Estimates from a network trained on simulations for real and hypothetical materials (not first-principles results).

crystal, space group, system, method, remark, result
BaZn3S4 (001), "I-42m, tetragonal", -, ML-r²SCAN, -, surface energy 0.5 J/m2
FeGeS2, "P-4, tetragonal", -, ML-r2SCAN+rVV10, -, shear modulus 22 GPa
monolayer GeS on Au(100), -, -, ML-r2SCAN+rVV10 with HSE06 band edges, this method failed a lab check, electron barrier 1.1 eV
SrPd2Al3, P6/mmm, (11-24) surface, ML-r²SCAN, -, work function 3.6 eV
TaN(110)/single-layer PtS2, -, -, ML-r2SCAN+rVV10, -, unrelaxed work of separation 4.0 J/m²
Se, P3121, interstitial H, ML-HSE06, further charges may be stable, transition level above valence band (+1/0) 0.7 eV
BiOF, "R-3m, rhombohedral", point defect V_F, ML-HSE06, further charges may be stable, transition level above valence band (0/-1) 3.6 eV
CoNi6Ga, "P4/mmm, tetragonal", -, "ML-r2SCAN, quasi-harmonic to first order", -, mean linear thermal expansion at 300 K by r2SCAN 11 10⁻⁶/K
Na3LiNp2N6, "C2/m, monoclinic", -, ML-r²SCAN, -, mean lattice thermal conductivity with one isotope of each element at 300 K by the Boltzmann equation in r2SCAN 4 W/(m K)
"TiO2–ZrO2 glass (92 mol% TiO2, 8 mol% ZrO2)", -, -, ML-r2SCAN with HSE06's shift, a learned potential made the glass; this method failed a lab check, estimated Tauc gap 4.0 eV
Rb2Ag2SeS, "Amm2, orthorhombic", "(Rb_Se + Se_Rb) defect complex, charge: 0", ML-r2SCAN+rVV10, -, energy to exchange two nearby atoms 3.3 eV
Hg3TiO2F6, "R-3m, rhombohedral", -, ML-r2SCAN+rVV10, -, mean electron mass 0.5 m_e
Cmcm NiB(010) on a F-43m BAs(111)B substrate, -, -, ML-r2SCAN+rVV10, this method failed a lab check, work of separation 2.0 J/m²
monolayer PdSe2 on VS2, -, -, ML-r2SCAN+rVV10, -, unrelaxed work of separation 0.3 J/m²
"largely disordered LaCa deposited on a-HfO2, interfacial oxygen 2 nm⁻²", -, -, ML-r²SCAN, a learned potential made the glass; this method failed a lab check, effective work function 3.3 eV
Sc3BSe6 (001), "Pnma, orthorhombic", from the bulk band edges, ML-r2SCAN+rVV10, -, ionization energy 6.1 eV
amorphous Ga35In33Zn32 oxide, -, -, ML-r2SCAN+rVV10, a learned potential made the glass, formation energy -1.8 eV/atom
AgInSeS, I212121, -, ML-r²SCAN, -, mean lattice thermal conductivity with one isotope of each element at 300 K by the Boltzmann equation in r2SCAN 0.6 W/(m K)
MgBaInNbO6, "F-43m, cubic", -, ML-r2SCAN+U, -, estimated band gap 3.9 eV
Rb2HfAs2, P-4m2, -, ML-r²SCAN, -, electronic permittivity 6.4
La3InSi2, "Pnma, orthorhombic", -, ML-r²SCAN, -, estimated band gap 0.0 eV
Zn4Cd4Te6SeS, P2/m, -, ML-r2SCAN+rVV10, -, estimated band gap 1.2 eV
Os(10-10)/single-layer GeSe, -, -, ML-r2SCAN+rVV10 with HSE06 band edges, this method failed a lab check, electron barrier 0.8 eV
Ge(MoO3)2, "Pa-3, cubic", -, ML-r²SCAN, -, mean linear thermal expansion at 300 K 4 ppm/K